Q: What does ML-r²SCAN give for Al4 La2 O9 (space group #36) (temperature: 300)?
A: The mean lattice thermal conductivity with one isotope of each element at 300 K by the Boltzmann equation in r2SCAN is 3.2 W/(m K).

Task: estimate the ML-r²SCAN result for Ba3BN3 (space group P63/m) (at 300 K).
Answer: isotopically pure lattice thermal conductivity 2.1 W/(m K)

Task: estimate the ML-r2SCAN+rVV10 result for Ac1 Rb1 Te3 Zn1 (space group #63) (300 K).
Answer: isotopically pure lattice thermal conductivity 0.7 W/(m K)

Q: What does ML-r2SCAN+rVV10 give for K2 Pt3 S4 (space group #69)?
A: The mean lattice thermal conductivity with one isotope of each element at 300 K by the Boltzmann equation in r2SCAN is 2.4 W/(m K).

Q: What does ML-r²SCAN give for ordered K₄Cd₀.₅Hg₀.₅SbAs (space group #160) (300 K)?
A: The isotopically pure lattice thermal conductivity is 0.5 W/(m K).

Task: estimate the ML-r²SCAN result for ordered Al₂CSe₀.₅S₀.₅ (space group #156).
Answer: mean lattice thermal conductivity with one isotope of each element at 300 K by the Boltzmann equation in r2SCAN 57 W/(m K)

Task: estimate the ML-r²SCAN result for ordered In₀.₅Al₀.₅FeO₃ (space group #2) (temperature: 300).
Answer: mean lattice thermal conductivity with one isotope of each element at 300 K by the Boltzmann equation in r2SCAN 10 W/(m K)

Q: What does ML-r2SCAN+rVV10 give for K10 Pt3 S6 Te4 (space group #186) (300 K)?
A: The isotopically pure lattice thermal conductivity is 0.6 W/(m K).